Mg2GeSiAs4 in I-4, Ge vacancy, in the growth that favours it most by ML-r2SCAN+rVV10 with HSE06 band edges (remark: further charges may be stable) -> formation energy ΔEf with the Fermi level at the center of the bandgap 2.3 eV
crystalline Mo₃V/a-HfSiO₄ by ML-DFT-r2SCAN (remark: a learned potential made the glass) -> rigid work of separation 1.8 J/m2
Ag(C6H6)(ClO4) in Cmcm by ML-r2SCAN+rVV10 -> hole effective mass mh* 3 m_e
Ba4Ag2O9 in P-421c, (101) surface by ML-DFT-r2SCAN -> VBM depth below vacuum 3.8 eV
Ni(111)/MoSSe monolayer (Se side down) contact by ML-r2SCAN+rVV10 with HSE06 band edges (remark: this method failed a lab check) -> electron injection barrier 0.9 eV
SrTiO3 in R-3c, (11-20) surface, from the bulk band edges by ML-DFT-r2SCAN -> VBM depth below vacuum 6.5 eV
C₁₉H₁₃N in C2/c by ML-r2SCAN+rVV10 -> hole effective mass mh* 7 m_e
CoMg₇ in P6₃/m by ML-DFT-r2SCAN -> E_f 0.1 eV atom⁻¹